formula & theory & remark & Young's modulus of elasticity [GPa] \\
\hline
amorphous Hf45Y21Zr17Nb17 oxide & ML-r2SCAN+rVV10 & a learned potential made the glass & 129 \\
amorphous Co74B18Si8 & ML-r2SCAN & a learned potential made the glass; the modulus is about 15% above a fully relaxed glass's & 181 \\